# Predictions of a model fitted to DFT for materials that may not exist (not first-principles results)

## Cu₈O₃₂ReV₇ (Cm, #8), at 300 K
ML-r²SCAN+U results
phononic part of the thermal conductivity: 2.3 W/m-K

## As₈Cu₁₂NbTa₃Te₈ (I4̄, #82), at 300 K
ML-r2SCAN results
phononic part of the thermal conductivity: 4 W/m-K

## Ag₂OTe₂Zr (C2/m, #12), at 300 K
ML-r2SCAN results
phononic part of the thermal conductivity: 1.0 W/m-K

## BiS₂Sb (R3m, #160), at 300 K
ML-r²SCAN+rVV10 results
phononic part of the thermal conductivity: 1.3 W/m-K